Values estimated by a neural network for possibly hypothetical materials (not calculations):

At the ML-HSE06+SOC level, the InGaAs (In fraction 0.375)/AlGaAs (Al fraction 0.6875) heterojunction grown on Ge(110) (remark: this method failed a lab check) shows a valence band offset (In0.375Ga0.625As relative to Al0.6875Ga0.3125As) of 0.6 eV.
At the ML-HSE06+SOC level, Zn0.1875Cd0.8125Te/MgS0.5Se0.25Te0.25 on ZnSe0.25Te0.75(001) (remark: this method failed a lab check) shows a valence band offset (Zn0.1875Cd0.8125Te relative to MgS0.5Se0.25Te0.25) of 1.4 eV.
According to ML-HSE06+SOC, the InAlAs (In fraction 0.8125)/In0.6875Al0.25Ga0.0625As0.9375P0.0625 heterojunction grown on GaSb(001) (remark: this method failed a lab check) has a valence band offset (In0.8125Al0.1875As relative to In0.6875Al0.25Ga0.0625As0.9375P0.0625) of 0.0 eV.
At the ML-HSE06+SOC level, the InP/InAlAs (In fraction 0.625) heterojunction grown on InAs0.6875P0.3125(110) (remark: this method failed a lab check) shows a valence band offset (InP relative to In0.625Al0.375As) of -0.2 eV.
At the ML-HSE06+SOC level, In0.5Ga0.5As0.9375P0.0625/In0.25Ga0.75As0.1875Sb0.8125 on GaAs(001) (remark: this method failed a lab check) shows a valence band offset (In0.5Ga0.5As0.9375P0.0625 relative to In0.25Ga0.75As0.1875Sb0.8125) of -0.9 eV.
According to ML-HSE06+SOC, the In0.4375Al0.375Ga0.1875P/In0.0625Al0.1875Ga0.75As heterojunction grown on ZnS0.8125Te0.1875(001) (remark: this method failed a lab check) has a valence band offset (In0.4375Al0.375Ga0.1875P relative to In0.0625Al0.1875Ga0.75As) of -0.7 eV.
At the ML-HSE06+SOC level, Al0.6875Ga0.3125P0.625Sb0.375/In0.1875Al0.8125P on GaAs(110) (remark: this method failed a lab check) shows a valence band offset (Al0.6875Ga0.3125P0.625Sb0.375 relative to In0.1875Al0.8125P) of 0.9 eV.
At the ML-HSE06+SOC level, the InGaP (In fraction 0.9375)/Al0.75Ga0.25As0.6875P0.3125 heterojunction grown on GaAs(001) (remark: this method failed a lab check) shows a valence band offset (In0.9375Ga0.0625P relative to Al0.75Ga0.25As0.6875P0.3125) of 0.2 eV.